Estimates for ideal, clean interfaces

Fe(110) on Sc-ended ScB2(0001) (aluminium diboride structure) was studied in ML-r²SCAN+rVV10 (remark: this method has passed no lab check, and failed one on pairs that react), where its interfacial cleavage energy equals 3.88 J/m^2.
Within ML-r²SCAN+rVV10, Ga(010) on YB6(111) (calcium hexaboride structure) (remark: this method has passed no lab check, and failed one on pairs that react) is found to have an interfacial cleavage energy of 1.22 J/m^2.
the Im-3m Nb (100)/Cmcm ZrSi2 (021) interface was studied in ML-r²SCAN+rVV10, where its work of separation (WoS) equals 3.99 J/m^2.
the Pnnm NiSb2 (010)/P63/mmc La (0001) interface was studied in ML-r²SCAN+rVV10, where its work of separation (WoS) equals 2.85 J/m^2.
Within ML-r²SCAN+rVV10, the P63/mmc NbSe2 (0001)/P213 CoSi (100) interface is found to have a work of separation (WoS) of 1.35 J/m^2.
Al(111) on Nb-ended Nb2AlC(0001) (211 MAX structure) was studied in ML-r²SCAN+rVV10 (remark: this method has passed no lab check, and failed one on pairs that react), where its interfacial cleavage energy equals 3.96 J/m^2.
Within ML-r²SCAN+rVV10, the P63/mmc Ti2InN (10-10)/I-42d AgGaTe2 (101) interface (remark: this method failed a lab check: work of separation) is found to have a work of separation (WoS) of 0.96 J/m^2.
Within ML-r²SCAN+rVV10, the Fm-3m ThP (100)/Fd-3m Ge (111) interface (remark: this method failed a lab check: work of separation) is found to have a work of separation (WoS) of 1.51 J/m^2.
the P6/mmm YB2 (10-11)/Pm-3m ErMg (110) interface was studied in ML-r²SCAN+rVV10, where its work of separation (WoS) equals 2.32 J/m^2.
Within ML-r²SCAN+rVV10, the I4/mmm TiH2 (101)/Fm-3m Ni (111) interface is found to have a work of separation (WoS) of 3.48 J/m^2.
the Cmcm ScGe (010)/C2/m NbTe2 (20-1) interface was studied in ML-r²SCAN+rVV10, where its work of separation (WoS) equals 1.22 J/m^2.
the Im-3m Cr (100)/R-3m Ba3Nb2O8 (0001) interface was studied in ML-r²SCAN+rVV10 (remark: this method failed a lab check: work of separation), where its work of separation (WoS) equals 0.46 J/m^2.